Surrogate-model predictions

Crystal  System  Functional  Remark  Result
baddeleyite (ZrO2)  substitutional strontium on the zirconium sublattice beside barium at a zirconium site  ML-predicted HSE06  shallow levels aren't counted  -2/-4 level, VBM-referenced 2.21 eV
rutile SnO2  Be on Sn's site next to La on Sn's site  ML-estimated HSE06  shallow levels aren't counted  transition level above valence band (-2/-3) 2.31 eV
ferroelectric orthorhombic HfO2  Re_Hf-Ti_Hf pair  ML-estimated HSE06  shallow levels aren't counted  location of ε(-6/-7) above the valence band edge 5.99 eV
θ-Al2O3  Si on Al's site next to Ta on Al's site  ML-estimated HSE06  shallow levels aren't counted  +1/0 thermodynamic level (from VBM) 5.63 eV